| Crystal | Space group | Theory | Remark | Predicted minimum direct band gap with spin-orbit coupling [eV] |
|---|---|---|---|---|
| Br₁₀GaOs₃Te | Cm | ML-DFT-HSE06 | - | 1.03 |
| InBiS | Cm | ML-GW (G0W0 from r2SCAN) | - | 1.08 |
| As₂K₈Se | Immm | ML-r2SCAN+rVV10 | - | 0.79 |
| GeO₅PdSr | C2/c | ML-DFT-HSE06 | - | 1.35 |
| Br₉Hf₂K | P2/c | ML-r2SCAN+rVV10 | - | 3.33 |
| AlGa2ReSiSn | Cc | ML-DFT-HSE06 | - | 0.87 |
| K2SrSnTe4 | P21212 | ML-DFT-HSE06 | - | 1.47 |
| AgCl₆I₂Tl₅ | P4mm | ML-DFT-HSE06 | - | 2.70 |
| O₂Ra₂Sb₂Se₃ | C2/m | ML-DFT-r2SCAN | - | 1.21 |
| Bi₂P₃Rb₃S₁₂ | P2₁/c | ML-DFT-HSE06 | - | 2.45 |
| CaFeO₅Ta | C2/c | ML-DFT-r2SCAN | - | 2.41 |
| Sb₄Se₉Sr₃ | P2₁/c | ML-r2SCAN+rVV10 | - | 1.06 |
| Se₄SrTm₂ | Cmcm | ML-r2SCAN+rVV10 | 4f levels left out | 1.51 |
| InSbO₄ (indium antimonate) | P2/c | ML-DFT-HSE06 | - | 3.06 |
| C₁₄H₁₄CuN₄O₆ | P1̄ | ML-DFT-HSE06 | - | 3.68 |
| Sr6Bi2Sc12O27 | R3 | ML-DFT-HSE06 | - | 3.86 |
| RbGaIF3 | C2/m | ML-DFT-HSE06 | - | 4.25 |
| Ba₂N₂O₂W | Pnma | ML-DFT-r2SCAN | - | 3.06 |
| F₂O₆P₂Sn | P3̄ | ML-r2SCAN+rVV10 | - | 5.51 |
| Cl₆Cs₂PbZn | Fm3̄m | ML-DFT-HSE06 | - | 4.00 |
| AgCs₂PaS₄ | P2/m | ML-r2SCAN+rVV10 | - | 0.84 |
| Cs4RbNaAs2 | P-6m2 | ML-r2SCAN+rVV10 | - | 0.39 |
| FRa₂S₃Sc | I4mm | ML-DFT-HSE06 | - | 2.99 |
| Hf₄Li₃NpS₁₈Si₂Zr₂ | Pmm2 | ML-DFT-HSE06 | - | 1.50 |
| Rb2TeBa2F4 | I4/m | ML-DFT-HSE06 | - | 3.25 |
| Rb2NaIrBr6 | R-3 | ML-r2SCAN+rVV10 | - | 1.75 |
| C₁₄H₁₄ClN | P1̄ | ML-r2SCAN+rVV10 | - | 3.47 |
| Sr2BiPaO6 | C2/m | ML-DFT-HSE06 | - | 3.50 |
| As₂Ba₂Be | Ibam | ML-r2SCAN+rVV10 | - | 0.78 |
| TbLa2O4I | P4/mmm | ML-DFT-HSE06 | 4f levels left out | 4.28 |
| CuGeTe₃Y | C2/c | ML-r2SCAN+rVV10 | - | 0.86 |
| BaLa₂O₇W | P2₁/c | ML-DFT-HSE06 | - | 4.46 |